Estimated by a model fitted to DFT

CaAgAs (0001)/CaZn2P2 (0001) by estimated r2SCAN+rVV10 -> work of separation 0.76 J/m²
LaSe (100)/Fe (110) by estimated r2SCAN+rVV10 -> work of separation 1.68 J/m²
Ti5Si4 (101)/NbAs2 (20-1) by estimated r2SCAN+rVV10 -> work of separation 2.78 J/m²
Rh (111)/MgF2 (101) by estimated r2SCAN+rVV10 (remark: this method failed a lab check: work of separation) -> work of separation 0.71 J/m²
YB2 (10-11)/NiB (110) by estimated r2SCAN+rVV10 -> work of separation 3.19 J/m²
FePt (001)/Bi2S3 (100) by estimated r2SCAN+rVV10 (remark: this method failed a lab check: work of separation) -> work of separation 2.14 J/m²
Fm-3m YH2(110) on P21/c Pd7Se2(001) by estimated r2SCAN+rVV10 -> work of separation 2.85 J/m²
interface between Sc (0001) and Mo-ended Mo3Si (001) by estimated r2SCAN+rVV10 (remark: this method has passed no lab check, and failed one on pairs that react) -> work of separation 3.56 J/m²
SrGa2Te4 (010)/SnSe2 (0001) by estimated r2SCAN+rVV10 -> work of separation 0.34 J/m²
Nb3Sn (100)/Pd4S (001) by estimated r2SCAN+rVV10 -> work of separation 4.85 J/m²
Sr2Ta2O7 (010)/Co3O4 (110) by estimated r2SCAN+rVV10 -> work of separation 1.32 J/m²
interface between K (110) and SrVO3 (110) by estimated r2SCAN+rVV10 (remark: this method has passed no lab check, and failed one on pairs that react) -> work of separation 0.83 J/m²
Co2FeSi (100)/Sb2Se3 (100) by estimated r2SCAN+rVV10 (remark: this method failed a lab check: work of separation) -> work of separation 1.67 J/m²
IrGe (001)/InSe (0001) (P-6m2) by estimated r2SCAN+rVV10 (remark: this method failed a lab check: work of separation) -> work of separation 0.48 J/m²
BeAl2O4 (100)/Si3Ge (210) [diamond structure (310)] by estimated r2SCAN+rVV10 -> work of separation 1.89 J/m²
MgMoN2 (10-12)/ZnSe (100) by estimated r2SCAN+rVV10 -> work of separation 1.05 J/m²
Sr (0001)/Zr5Te4 (100) by estimated r2SCAN+rVV10 -> work of separation 0.71 J/m²
CoGa (110)/ErMg (100) by estimated r2SCAN+rVV10 -> work of separation 3.08 J/m²
P-62m TaN(11-20) on P4/mmm NbRu(110) by estimated r2SCAN+rVV10 -> work of separation 3.99 J/m²
VB2 (10-12)/Ni2Si (001) by estimated r2SCAN+rVV10 -> work of separation 4.09 J/m²
Cr3Si (110)/KLaS2 (10-14) by estimated r2SCAN+rVV10 (remark: this method failed a lab check: work of separation) -> work of separation 1.68 J/m²
Pm-3m CuAu3(111) on Pnma SrZnO2(001) by estimated r2SCAN+rVV10 (remark: this method failed a lab check: work of separation) -> work of separation 1.3 J/m²
Pbcm PbO(100) on Pnma NdBO3(011) by estimated r2SCAN+rVV10 -> work of separation 0.64 J/m²
ScPt3 (100)/CaZn2As2 (10-11) by estimated r2SCAN+rVV10 (remark: this method failed a lab check: work of separation) -> work of separation 1.92 J/m²